Formula, Symmetry, Case, Theory, Remark, Result
Bi, R-3m, dilute Y solute, ML-r2SCAN+rVV10, -, heat of solution from its element -0.85 eV
Pt(111)/Ge2As2Te5(0001), -, -, ML-r2SCAN+rVV10 with HSE06 band edges, this method failed a lab check, electron barrier 0.21 eV
MgIrFe, #65, -, ML-DFT (r2SCAN), -, energy of formation -0.22 eV per atom
amorphous Mo71Al29 oxide, -, -, ML-r2SCAN+rVV10, a learned potential made the glass, Young's modulus 48.8 GPa
PrAgAl2, #166, -, ML-DFT (r2SCAN), 4f levels left out, estimated band gap 0.00 eV
V15IrB16, #25, -, ML-DFT (r2SCAN), -, estimated band gap 0.00 eV
K2SO4(001)/Gd3NbO7(100) interface, -, -, ML-r2SCAN+rVV10 with HSE06 band edges, 4f levels left out, valence offset (film less substrate) -1.56 eV
PbMgFe2O6, R3, "(10-14) surface, from the bulk band edges", ML-r2SCAN+U, -, ionization potential 7.13 eV
Ir2Ni(110) slab, #139, -, ML-DFT (PBEsol), -, surface energy 2.72 J/m²
CrBr2·2H2O, C2/m, -, ML-hybrid DFT (HSE06), -, electronic permittivity 2.99
"P63/mmc Dy(0001) on C2/m CuNbO3(110), fit 2", -, -, ML-r2SCAN+rVV10, this method failed a lab check, work of separation 3.83 J/m²
Hf4ON(112) slab, #109, -, ML-RPBE, -, adsorption energy of H by RPBE -1.12 eV
Ba2Bi2Ni4Co3, #12, -, ML-DFT (r2SCAN), -, energy of formation -0.06 eV per atom
Zn0.4375Cd0.5625Se/In0.25Al0.5625Ga0.1875As on CdS(001), -, -, ML-HSE06 with spin–orbit coupling, this method failed a lab check, electron barrier from the first layer into the second 0.56 eV
CoGa(110)/GeAsSe(001), -, -, ML-r2SCAN+rVV10 with HSE06 band edges, this method failed a lab check, electron barrier 0.92 eV
a-Ti18Zr11.5Nb3.3O67.2, -, -, ML-r2SCAN+rVV10, a learned potential made the glass, density 4.62 g/cm³
Cs2SnGe3As6, #15, temperature: 300, ML-DFT (r2SCAN), -, mean lattice thermal conductivity with one isotope of each element at 300 K by the Boltzmann equation in r2SCAN 0.96 W/(m K)
SrSn4Po5(012) slab, #17, from the bulk band edges, ML-hybrid DFT (HSE06), -, ionization potential 4.28 eV
interface between largely disordered TaBe and HfO2, -, -, ML-DFT (r2SCAN), a learned potential made the glass; this method failed a lab check, effective work function 3.72 eV
bilayer CrSiTe3, -, -, ML-r2SCAN+rVV10, this method failed a lab check, work of separation 0.274 J/m²
interface between crystalline Mo3TaN4 and Al2O3, -, -, ML-DFT (r2SCAN), a learned potential made the glass, unrelaxed work of separation 1.60 J/m²
AlInAs2(112) [zincblende (110)]/Ca2SnO4(101) interface, -, -, ML-r2SCAN+rVV10 with HSE06 band edges, -, valence offset (film less substrate) 2.52 eV
Cs2ZnS3, #14, -, ML-r2SCAN+rVV10, -, estimated band gap 2.57 eV
"a-Si–Y–O–N (27.2 at.% Si, 8.6 at.% Y, 58.5 at.% O and 5.8 at.% N)", -, -, an ML model of a learned potential, -, density 3.01 g/cm³